Compound  Theory  Remark  Density ρ [g/cm^3]
a-Sn0.44Si0.33Sc0.23O1.89  ML-r2SCAN+rVV10  a learned potential made the glass  4.56
a-Se0.41Sb0.24As0.2Ni0.15  ML-r2SCAN+rVV10  a learned potential made the glass  5.23
amorphous W60Bi33Se7 oxide  ML-r2SCAN+rVV10  a learned potential made the glass  6.57
a-As0.47Te0.27Sb0.19Ge0.07  ML-r2SCAN+rVV10  a learned potential made the glass  5.46
amorphous aluminum lanthanum zirconium hafnium oxynitride (La/(Al+La+Zr+Hf) = 0.22, Zr/(Al+La+Zr+Hf) = 0.22, Hf/(Al+La+Zr+Hf) = 0.08, N/(N+O) = 0.5)  ML-r2SCAN+rVV10  a learned potential made the glass  5.18
amorphous Te55B23Bi22 oxide  ML-r2SCAN+rVV10  a learned potential made the glass  5.86
a-Lu0.32Ti0.3Y0.25Si0.13O1.71  ML-r2SCAN+rVV10  a learned potential made the glass  5.86
a-Bi0.6Mg0.32Zr0.08O1.38  ML-r2SCAN+rVV10  a learned potential made the glass  7.11
a-Ta0.63Si0.37O2.31  ML-r2SCAN+rVV10  a learned potential made the glass  5.57
a-W0.42Si0.39S0.19  ML-r2SCAN+rVV10  a learned potential made the glass  9.96
amorphous Co0.61B0.17Hf0.14Si0.08 alloy  ML-DFT (r2SCAN)  a learned potential made the glass  9.60
a-Ti0.63Nb0.25Ta0.12O2.19  ML-r2SCAN+rVV10  a learned potential made the glass  4.66
amorphous Ca24P12Sb8Te56  ML-r2SCAN+rVV10  a learned potential made the glass  4.72
amorphous Ta72Pb17Si11 oxide  ML-r2SCAN+rVV10  a learned potential made the glass  7.15
amorphous Ta47Si27B22La4 oxide  ML-r2SCAN+rVV10  a learned potential made the glass  5.09
amorphous Fe0.78P0.14Hf0.08 alloy  ML-DFT (r2SCAN)  a learned potential made the glass  8.19